Na2ZnO2 | ML-estimated highest optical phonon frequency | 590 cm⁻¹
As for C₃MoTiZr, its ML-estimated Debye temperature Θ_D is 690 kelvin.